Machine-learning estimates, not calculations

ML-predicted hybrid DFT (HSE06) run on monoclinic ZrO₂, zirconium-site tantalum complexed with zirconium-site boron finished: binding energy of the complex for n-type limit, EF = Ec (energy released on pairing) = 0.34 eV
estimated hybrid DFT (HSE06) run on β-Si₃N₄ [No. 176], silicon-site hafnium complexed with silicon-site iron finished: binding energy of the complex for (Fe_Si-Hf_Si)⁺¹ from Fe_Si⁺¹ + Hf_Si⁰ (energy released on pairing) = 0.27 eV
surrogate hybrid DFT (HSE06) run on cubic In₂O₃, carbon in an interstitial position complexed with an oxygen vacancy finished: binding energy of the complex for (V_O-Cᵢ)⁺⁴ from V_O⁺² + Cᵢ⁺² (energy released on pairing) = -0.53 eV
surrogate hybrid DFT (HSE06) run on zinc-blende ZnS [F-43m], Na on Zn's site next to interstitial Na finished: binding energy of the complex for EF = Ev + Eg/2 (energy released on pairing) = 0.66 eV
ML-predicted hybrid DFT (HSE06) run on 4H-SiC [No. 186], manganese in an interstitial position complexed with silicon-site scandium finished: binding energy of the complex for (Sc_Si-Mnᵢ)⁻¹ from Sc_Si⁻¹ + Mnᵢ⁰ (energy released on pairing) = 0.58 eV
estimated hybrid DFT (HSE06) run on ZnO, zinc-site tin complexed with oxygen-site sulfur finished: binding energy of the complex for (S_O-Sn_Zn)⁺¹ from S_O⁰ + Sn_Zn⁺¹ (energy released on pairing) = -0.08 eV
ML-estimated hybrid DFT (HSE06) run on c-BN, copper in an interstitial position complexed with a nitrogen vacancy finished: binding energy of the complex for (V_N-Cuᵢ)⁻² from V_N⁻¹ + Cuᵢ⁻¹ (energy released on pairing) = 4.23 eV
ML-estimated hybrid DFT (HSE06) run on zinc-blende GaP [F-43m], Mo on Ga's site next to interstitial F finished: binding energy of the complex for (Mo_Ga-Fᵢ)⁻² from Mo_Ga⁻¹ + Fᵢ⁻¹ (energy released on pairing) = -0.02 eV
surrogate hybrid DFT (HSE06) run on o-HfO₂ [No. 29], vanadium in an interstitial position complexed with carbon in an interstitial position finished: binding energy of the complex for (Cᵢ-vanadiumᵢ)⁺⁶ from Cᵢ⁺⁴ + vanadiumᵢ⁺² (energy released on pairing) = -1.12 eV
estimated hybrid DFT (HSE06) run on InP, indium-site tungsten complexed with indium-site boron finished: binding energy of the complex for p-type limit, EF = Ev (energy released on pairing) = 0.04 eV
estimated hybrid DFT (HSE06) run on GaN, hydrogen in an interstitial position complexed with gallium-site hafnium finished: binding energy of the complex for (Hf_Ga-Hᵢ)⁺² from Hf_Ga⁺¹ + Hᵢ⁺¹ (energy released on pairing) = -0.27 eV
ML-predicted hybrid DFT (HSE06) run on MgO, magnesium vacancy complexed with oxygen-site fluorine finished: binding energy of the complex for (F_O-V_Mg)⁻¹ from F_O⁺¹ + V_Mg⁻² (energy released on pairing) = 1.36 eV